Output of a DFT surrogate for real and hypothetical materials

Task: estimate the ML-r²SCAN+rVV10 result for Ga4Sb3As [P-43m] (at 300 K).
Answer: phonon thermal conductivity for a grain size of 100 nm 9.1 W/(m·K)

Q: What does ML-r2SCAN give for Sr4MoW3O16 [R3m] (at 300 kelvin)?
A: The phonon thermal conductivity for a grain size of 100 nm is 1.20 W/(m·K).

Task: estimate the ML-r2SCAN result for Pr3WO6Br3 [P63/m] (at 300 kelvin).
Answer: phonon thermal conductivity for a grain size of 100 nm 2.17 W/(m·K)

Task: estimate the ML-r²SCAN+U result for LaCrSnO6 [P-31c] (at 300 kelvin).
Answer: phonon thermal conductivity for a grain size of 100 nm 2.60 W/(m·K)

Task: estimate the ML-r²SCAN+U result for Co4O3F5 [Cmcm] (at 300 kelvin).
Answer: phonon thermal conductivity for a grain size of 100 nm 6.2 W/(m·K)

Task: estimate the ML-r²SCAN+U result for La2YCrO6 [C2/m] (at 300 kelvin).
Answer: phonon thermal conductivity for a grain size of 100 nm 2.49 W/(m·K)

Task: estimate the ML-r2SCAN result for CaEr2Se4 [Pnma] (at 300 kelvin).
Answer: phonon thermal conductivity for a grain size of 100 nm 1.64 W/(m·K)

Q: What does ML-r2SCAN give for Cu2Mg3HfF8 [Pmna] (at 300 kelvin)?
A: The phonon thermal conductivity for a grain size of 100 nm is 1.85 W/(m·K).

Q: What does ML-r2SCAN give for Y4Hf2RuPbO16 [Cmmm] (at 300 kelvin)?
A: The phonon thermal conductivity for a grain size of 100 nm is 3.62 W/(m·K).

Task: estimate the ML-r²SCAN+rVV10 result for Mg2Bi2O2S3 [C2/m] (at 300 kelvin).
Answer: phonon thermal conductivity for a grain size of 100 nm 1.87 W/(m·K)

Q: What does ML-r²SCAN+rVV10 give for YBiSe3 [R3m] (at 300 K)?
A: The phonon thermal conductivity for a grain size of 100 nm is 2.01 W/(m·K).

Task: estimate the ML-r2SCAN result for K4Nd8CuAg3S16 [P21] (at 300 kelvin).
Answer: phonon thermal conductivity for a grain size of 100 nm 0.67 W/(m·K)

Q: What does ML-r2SCAN give for YS2 [P21/c] (at 300 K)?
A: The phonon thermal conductivity for a grain size of 100 nm is 2.35 W/(m·K).

Task: estimate the ML-r2SCAN result for Hg2Si3O8 [C2/m] (at 300 kelvin).
Answer: phonon thermal conductivity for a grain size of 100 nm 3.94 W/(m·K)

Task: estimate the ML-r2SCAN result for Cd3MgSb2O9 [P63/mmc] (at 300 kelvin).
Answer: phonon thermal conductivity for a grain size of 100 nm 2.55 W/(m·K)